Calculated results with some random noise added

[approximate HSE] monoclinic HfO2 (space group P21/c), Y on Hf's site next to interstitial Cu: transition level above valence band (+2/+1) = 0.71 eV